ML-r2SCAN predicts that an IrSn/AlGaN2(000-1) Schottky junction has an interfacial energy of 2.05 J/m2.

ML-HSE06 + spin-orbit coupling predicts that the interface of AlAs0.375Sb0.625 with In0.25Ga0.75P on InP(001) (remark: this method failed a lab check) has a VBM of AlAs0.375Sb0.625 relative to In0.25Ga0.75P of 0.28 eV.

ML-r2SCAN+rVV10 with HSE06 band edges predicts that a sulfur vacancy (V_{S}) in Ge2S3 (R-3) (remark: further charges may be stable) has a transition level ε(+/0) measured from the VBM of 0.35 eV.

ML-r2SCAN with HSE06 band edges predicts that a Zr2Rh/GaP(100) Schottky junction (remark: this method failed a lab check) has a Schottky barrier height for electrons of 1.00 eV.

ML-r2SCAN predicts that the Ac–Ag exchange defect in Ag2Mg9Ac (I4_1/amd) (charge: 0) has a formation energy of a close antisite pair of 2.13 eV.

ML-r2SCAN+U and HSE06 gives RhFe3Zn2O8 (R-3m) a static dielectric constant of 13.3.

ML-HSE06 + spin-orbit coupling predicts that the interface of In0.3125Al0.25Ga0.4375As with Al0.0625Ga0.9375As0.625P0.375 on In0.25Al0.75As(001) (remark: this method failed a lab check) has a VBM of In0.3125Al0.25Ga0.4375As relative to Al0.0625Ga0.9375As0.625P0.375 of -0.09 eV.

ML-HSE06 predicts that Ga4Al2Sr3S12 (F-43m) has a predicted energy band gap of 3.28 eV.

ML-r2SCAN+rVV10 with HSE06 band edges predicts that P3121 Se(10-10) on P3121 Te(10-10) has a VBM of Se relative to Te of -0.63 eV.

ML-r2SCAN+rVV10 predicts that a (411) slab of Cr4Ba3O12 (Im-3m) has a surface energy per unit area of 0.79 J/m2.

ML-r2SCAN+rVV10 with HSE06 band edges gives a NiSi2(110) contact to GaTe monolayer (remark: this method failed a lab check) a Schottky barrier height for electrons of 0.86 eV.

ML-r2SCAN predicts that Hf4P3 (I-43d) has a ρ(300 K) of 85 micro-ohm cm.